Calculated results with some random noise added

approximate r2SCAN meta-GGA predicts that migration of the La interstitial in MoS2 (P6_3/mmc) (bulk 2H, q = +3) (remark: r2SCAN's barrier changed by -0.38 eV from the smaller supercell to the larger, so it may not be converged in the cell's size) has a ΔE_m for migration in the (0 0 1) plane of 2.09 eV. approximate r2SCAN meta-GGA predicts that Mo migration by the interstitial mechanism in La2O3 (P-3m1) (hexagonal, charge +6) has a ΔE_m for migration in the (0 0 1) plane of 1.44 eV. approximate r2SCAN meta-GGA predicts that migration of the Co interstitial in ZrSiO4 (I4_1/amd) (zircon-type, q = +3) (remark: At the highest saddle the closed shell isn't the lowest electronic state; If the spin changes on the way, to 4 unpaired electrons, the barrier in r2SCAN could be as low as 1.07 eV; If the spin changes on the way, to 4 unpaired electrons, the barrier in HSE06 could be as low as 0.86 eV; If the spin changes on the way, to 2 unpaired electrons, the barrier in r2SCAN in the smaller cell could be as low as 1.23 eV) has an E_mig along [0 0 1] of 2.01 eV. approximate r2SCAN meta-GGA gives diffusion of the F_N-V_N complex in ZrN (Fm-3m) (rock-salt) a migration barrier for 3D diffusion of 1.71 eV. approximate HSE06 hybrid DFT gives diffusion of the C_O-V_O complex in GeO2 (P4_2/mnm) (rutile, q = 0, unpaired electrons: 2) (remark: In HSE06 the form with 0 unpaired electrons is 0.08 eV lower, and its own barrier is 2.84 eV) a migration barrier for 3D diffusion of 2.73 eV. approximate HSE06 hybrid DFT gives migration of the Hf interstitial in AlN (P6_3mc) (wurtzite, q = +4) (remark: In r2SCAN a form with the displaced host atom further from the guest, or the host further rearranged, lies up to 0.6 eV below the lowest compact form) a ΔE_m for migration in the (0 0 1) plane of 1.44 eV. approximate r2SCAN meta-GGA gives C migration by the interstitial mechanism in HfO2 (P21/c) (monoclinic, charge +4) an E_mig along [0 0 1] of 0.38 eV. approximate r2SCAN meta-GGA gives Pt migration by the interstitial mechanism in BeO (P63mc) (wurtzite, charge +2) a migration barrier for 3D diffusion of 0.77 eV. approximate HSE06 hybrid DFT gives migration of the Mo interstitial in YOF (R-3m) (rhombohedral, q = +2) (remark: In r2SCAN the search met a form with two or more host atoms on other elements' sites, 3.9 eV under the path's top; The program warned of excitonic_instability at the lowest form or on the highest hop, so an electronic state may not be the lowest) a ΔE_m for migration in the (0 0 1) plane of 5.04 eV. approximate r2SCAN meta-GGA gives Zn migration by the interstitial mechanism in Y2O3 (Ia-3) (bixbyite, charge 0) (remark: In r2SCAN a form with the displaced host atom further from the guest, or the host further rearranged, lies up to 0.4 eV below the lowest compact form) a migration barrier for 3D diffusion of 0.26 eV. approximate r2SCAN meta-GGA gives migration of the Zr interstitial in ZnGaInO4 (P2/m) (ordered crystalline, q = +4) (remark: In r2SCAN a form with the displaced host atom further from the guest, or the host further rearranged, lies up to 0.9 eV below the lowest compact form) an E_mig along [0 1 0] of 1.69 eV. approximate HSE06 hybrid DFT gives migration of the Ru interstitial in Al5Y3O12 (Ia-3d) (garnet, q = +1, unpaired electrons: 1) an E_mig along [1 1 1] of 0.61 eV. approximate r2SCAN meta-GGA gives diffusion of the N_C-V_C complex in SiC (P6_3mc) (4H, q = -1) a ΔE_m for migration in the (0 0 1) plane of 4.19 eV. approximate r2SCAN meta-GGA predicts that Pt migration by the vacancy mechanism in W (Im-3m) (bcc, on W's site, paired with a vacancy of W) has a migration barrier for 3D diffusion of 1.87 eV. approximate r2SCAN meta-GGA gives migration of the Mg interstitial in ZnO (P6_3mc) (wurtzite, q = +2) a ΔE_m for migration in the (0 0 1) plane of 1.32 eV. approximate r2SCAN meta-GGA predicts that migration of the Br interstitial in Sc2O3 (Ia-3) (bixbyite, q = +1) has a migration barrier for 3D diffusion of 1.95 eV. approximate r2SCAN meta-GGA predicts that diffusion of the As_Si-V_Si complex in Si (Fd-3m) (diamond-cubic, q = 0, unpaired electrons: 1) has a migration barrier for 3D diffusion of 0.74 eV. approximate HSE06 hybrid DFT gives diffusion of the In_Ga-V_Ga complex in GaP (F-43m) (zinc-blende, q = -3) (remark: The r2SCAN search in 216 sites also met a path whose top is at only about 2.1 eV) a migration barrier for 3D diffusion of 2.54 eV. approximate r2SCAN meta-GGA predicts that migration of the Cr interstitial in YF3 (Pnma) (orthorhombic, q = +3, unpaired electrons: 3) (remark: The lowest form's or the saddle's largest moves, in the smaller cell and then in HSE06, add up to over 0.8 Å, so HSE06's value is less sure) has an E_mig along [0 1 0] of 2.38 eV. approximate r2SCAN meta-GGA predicts that diffusion of the In_Ag-V_Ag complex in Ag (Fm-3m) (fcc) has a migration barrier for 3D diffusion of 0.63 eV. approximate HSE06 hybrid DFT gives migration of the Mn interstitial in Al2O3 (R-3c) (corundum, q = +1) (remark: At the highest saddle the closed shell isn't the lowest electronic state; If the spin changes on the way, to 4 unpaired electrons, the barrier in r2SCAN could be as low as 2.69 eV; If the spin changes on the way, to 4 unpaired electrons, the barrier in HSE06 could be as low as 2.47 eV; If the spin changes on the way, to 2 unpaired electrons, the barrier in r2SCAN in the smaller cell could be as low as 3.43 eV) a ΔE_m for migration in the (0 0 1) plane of 4.75 eV. approximate r2SCAN meta-GGA gives He migration by the interstitial mechanism in WSe2 (P63/mmc) (bulk 2H, charge 0) a ΔE_m for migration in the (0 0 1) plane of 1.16 eV. approximate r2SCAN meta-GGA predicts that migration of the Ca interstitial in AlLaO3 (R-3c) (rhombohedral, q = +2) has an E_mig along [1 2 -1] of 1.22 eV. approximate r2SCAN meta-GGA gives migration of the Ti interstitial in InP (F-43m) (zinc-blende, q = +4) a migration barrier for 3D diffusion of 2.27 eV.